Estimated by a model fitted to DFT

Task: estimate the ML-estimated r2SCAN+rVV10 result for the Al3Sc(111)/graphite-type C(0001) interface (remark: this method failed its lab check).
Answer: work of separation 0.29 J/m²